Machine-learning estimates, not calculations

compound & symmetry & system & theory & remark & result \\
\hline
zinc-blende InP & F-43m & La_In-O_P pair & surrogate HSE06 & - & energy lowering upon pairing, La_In(0) + O_P(+1) → La_In–O_P(+1) 0.71 eV \\
4H-SiC & - & Si substituting for C paired with a Zn atom occupying a C site & ML-HSE06 & - & charge-conserving binding energy for Si_C(0) + Zn_C(-2) → Si_C–Zn_C(-2) -0.13 eV \\
zircon-type HfSiO4 & - & complex of substitutional W on the Hf site and the Zr-on-Si substitution at nearest-neighbour separation & ML-estimated HSE06 & shallow levels aren't counted & transition level above valence band (+2/+1) 2.92 eV \\
cuprite Cu2O & - & complex of substitutional lanthanum on the copper sublattice and a rhenium atom occupying a copper site & estimated HSE06 & shallow levels aren't counted & location of ε(+1/0) above the valence band edge 1.63 eV \\
cubic BN & - & 1NN complex of the W_B substitutional defect with interstitial F & ML-predicted HSE06 & shallow levels aren't counted & ε(0/-1) referenced to the valence band edge 5.06 eV \\
quartz-type GeO2 & - & F on O's site next to Zr on Ge's site & surrogate HSE06 & shallow levels aren't counted & location of ε(+1/-1) above the valence band edge 4.28 eV \\
α-Al2O3 & - & complex of a single Ge atom replacing Al and one Cu atom in an interstitial position at nearest-neighbour separation & ML-HSE06 & - & binding energy for all-neutral constituents 3.66 eV \\
Si & Fd-3m & vacancy-mediated Na diffusion, diamond-cubic, on Si's site, paired with a vacancy of Si, charge +1 & ML-r2SCAN & - & migration barrier 2.1 eV \\